Surrogate-model predictions

Crystal & Theory & Remark & Ideal work of separation [J/m²] \\
\hline
film of hexagonal TaB$_{2}$ (0001) on AuCu3-type TmIn$_{3}$ (111) & ML-predicted r2SCAN+rVV10 & - & 3.6 \\
film of cubic SrO (100) on cubic IrP$_{3}$ (100) & ML-predicted r2SCAN+rVV10 & - & 0.9 \\
film of orthorhombic PdSi (011) on orthorhombic BaGeO$_{3}$ (001) & ML-predicted r2SCAN+rVV10 & this method failed a lab check: work of separation & 1.3 \\
film of tetragonal Co$_{2}$B (211) on rhombohedral Bi (01$\bar{1}$2) & ML-predicted r2SCAN+rVV10 & - & 2.2 \\
F-43m SiC(111)B on Fm-3m Tl2PtCl6(111) & ML-predicted r2SCAN+rVV10 & - & 0.9 \\
Im-3m Nb(100) on R-3m KBiS2(11-20) & ML-predicted r2SCAN+rVV10 & this method failed a lab check: work of separation & 2.4 \\
Zn(0001) on Nb2C(01−11) (anti-CdI2 structure) & ML-predicted r2SCAN+rVV10 & this method has passed no lab check, and failed one on pairs that react & 2.6 \\
film of trigonal Ti$_{6}$O (0001) on cubic InAs (110) & ML-predicted r2SCAN+rVV10 & this method failed a lab check: work of separation & 2.5 \\